Machine-learning estimates for possibly hypothetical materials.

ML-HSE06 run on Dy3GaO6 in Cmc2_1 finished: birefringence = 0.03
ML-HSE06, of the electrons alone, at long wavelengths run on LiInV2O7 in P2_1 finished: birefringence = 0.10
ML-r²SCAN run on Ba7In2Se6I8 in C2/m finished: birefringence = 0.07
ML-HSE06 run on Ga2Si3O9 in P-1 finished: birefringence = 0.03